Machine-learning estimates (not first-principles results):

At the ML-r2SCAN+rVV10 level, Zn2Pt2Ba3As4 (P-3m1) shows an optical dielectric constant (real part, 633 nm) of 4.7.
At the ML-r²SCAN level, LaSn4Rh (Pmma) shows an optical dielectric constant (real part, 633 nm) of -5.8.